Estimates, from a fitted model

ML-estimated atomic volume [Å³]
Ce₄ZnN₆: 14.72
Ge₈InNO₈: 16.05
BaHo₂Se₄: 28.3
Co0.94Mn0.06P: 11.76
Na2MnSiO4: 12.90
MnCsAs₃S₆: 25.7
TiCsI₃: 39.8
ZnH₈N₅O₅: 9.15
H₉Pb₅Br₃O₂: 17.40
GaK: 34.2
KZr2PdF11: 15.39
Cr₅BHg₃: 14.67
Zn₃Al₂Si₃O₁₂: 9.52
Ta₂Rb₅S₄Cl₉: 28.9
Ga₁₂K₂Se₁₉ (R-3): 25.9
Cu1.45Co0.29Mn0.29As0.97: 14.22
NbSmLiI₉: 38.1
Mn₃Hf: 14.27
Ag₂HfF₂S₂O₆: 14.27
Mo₂Mg₅O₇: 9.89
SrMn₄Co₃O₁₂: 9.95
Co16IrS15: 14.27
NdSi4Sb4: 24.8
Co2BiAsO6: 12.93
Cu₂AsPO₇: 11.66
V₂Cu₃S₈: 20.1
PrAs₃O₉: 13.37
CaNi4Ge4Sb2 (I-42m): 17.06
GaSnSc: 20.6
Ta₃Ti₂NaS₁₂: 20.8
MoVLaBa₂O₉: 15.93
BaRb₂P₄O₁₂ (P4/nbm): 16.13